Calculated results with some random noise added

approximate HSE06 predicts that O on N's site next to Sc on Al's site in wurtzite AlN has a binding energy (positive if they attract) (O_N(0) + Sc_Al(0) → O_N–Sc_Al(0)) of 1.09 eV. approximate HSE06 gives the first-neighbour pair formed by the H interstitial and Ti substituting for Hf in monoclinic HfO2 a binding energy (positive if they attract) (between neutral defects) of 2.22 eV. approximate HSE06 gives a C atom occupying a N site paired with substitutional Si on the Ga sublattice in alpha-GaN a binding energy (Fermi level at the conduction band's bottom) of 0.61 eV. approximate HSE06 predicts that a complex of Zr on the Si site and Zr on the Si site in α-quartz SiO2 has a binding energy, neutral complex from neutral partners of -0.1 eV. approximate HSE06 predicts that the first-neighbour pair formed by Li at a site normally held by Ga and In at a site normally held by Ga in β-Ga2O3 has an association energy for In_Ga(0) + Li_Ga(-2) → In_Ga–Li_Ga(-2) of -0.17 eV.